a-Sc9Sb13Te67Se11
functional: ML-r2SCAN with HSE06's shift
remark: a learned potential made the glass; this method failed a lab check
estimated Tauc bandgap Eg: 0.67 eV